# Neural-network predictions for possibly hypothetical materials (not simulated directly)

Calculations on InSiAsS [R3m] with ML-r2SCAN+rVV10 yield an electron effective mass of 0.34 electron masses. With ML-r2SCAN+rVV10, we obtain for BeIn2Se4 [I-42m] an electron effective mass of 0.177 electron masses. With ML-r2SCAN+rVV10, we obtain for CsBi<sub>4</sub>F<sub>13</sub> [I4/m] an electron effective mass of 2.22 electron masses. Calculations on YScTe<sub>2</sub>SeS [P1] with ML-r²SCAN yield an electron effective mass of 0.52 electron masses.